Estimates for ideal, clean interfaces

orthorhombic AlInN2(100) [wurtzite (11-20)] on cubic K2SiF6(110) | surrogate r2SCAN+rVV10 | work of separation per unit area 0.5 J/m2